Rough figures, taken from calculations and perturbed at random

## diamond cubic Si (space group Fd-3m), Al on Si's site next to interstitial F
approximate HSE06 hybrid DFT results
binding energy (positive if they attract) (Fermi level at the conduction band's bottom): 0.35 eV

## monoclinic HfO2 (space group P21/c), C on O's site next to F on O's site
approximate HSE06 hybrid DFT results
remark: C_O–F_O(+7) has rearranged away from the named sites; C_O–F_O(+7) may not be converged; the host may rearrange around C_O(+6); C_O(+6) may not be converged
binding energy (positive if they attract) (C_O(+6) + F_O(+1) → C_O–F_O(+7)): -0.72 eV

## zinc-blende gallium phosphide (space group No. 216), Zn_Ga-Si_Ga pair
approximate HSE06 hybrid DFT results
binding energy (positive if they attract) (Fermi level at the valence band's top): 0.49 eV

## IGZO (space group No. 10), Vac_O-Vac_O pair, atomically ordered alloy
approximate HSE06 hybrid DFT results
remark: v_O–v_O(+4) may not be converged
transition level above valence band (+4/+2): 1.98 eV

## alpha-alumina (space group No. 167), Y_Al-C_O pair
approximate HSE06 hybrid DFT results
binding energy (positive if they attract) (Fermi level at mid-gap): 0.07 eV

## hexagonal boron nitride, Na_i diffusion, q = +1
approximate r2SCAN meta-GGA results
migration barrier (within the (0 0 1) plane): 0.01 eV

## 4H-silicon carbide, H_i-As_Si pair
approximate HSE06 hybrid DFT results
binding energy (positive if they attract) (Fermi level at the valence band's top): -0.57 eV

## hexagonal La2O3 (space group P-3m1), Ge on La's site next to Ge on La's site
approximate HSE06 hybrid DFT results
binding energy (positive if they attract) (Ge_La(-1) + Ge_La(-1) → Ge_La–Ge_La(-2)): 0.72 eV

## cubic diamond (carbon), Mg_C-As_C pair
approximate HSE06 hybrid DFT results
binding energy (positive if they attract) (As_C(+1) + Mg_C(0) → As_C–Mg_C(+1)): 2.68 eV

## Cu2O (space group Pn-3m), Co migration by the interstitial mechanism, cuprite, charge +1, unpaired electrons: 2
approximate r2SCAN meta-GGA results
remark: The search reached its limit of time before it had tried every likely hop, so a lower path is likelier than usual
migration barrier (in all three dimensions): 0.03 eV

## alpha-quartz silica (space group No. 154), Cu_i-N_O pair
approximate HSE06 hybrid DFT results
binding energy (positive if they attract) (N_O(0) + Cu_i(+2) → N_O–Cu_i(+2)): 0.47 eV

## HfSiO4 (space group I41/amd), Ti on Hf's site next to Y on Hf's site
approximate HSE06 hybrid DFT results
binding energy (positive if they attract) (Ti_Hf(-2) + Y_Hf(-1) → Ti_Hf–Y_Hf(-3)): -0.66 eV